Estimates for ideal, clean interfaces

| Crystal | Functional | Remark | Interfacial work of separation [J/m^2] |
|---|---|---|---|
| TiSi₂(001) [Cmcm] grown on rock-salt TbN(100) | surrogate r²SCAN+rVV10 | this method failed a lab check: work of separation | 1.83 |
| tetragonal TaTe₄(110) grown on orthorhombic Ca₂SnO₄(101) | surrogate r²SCAN+rVV10 | this method failed a lab check: work of separation | 0.5 |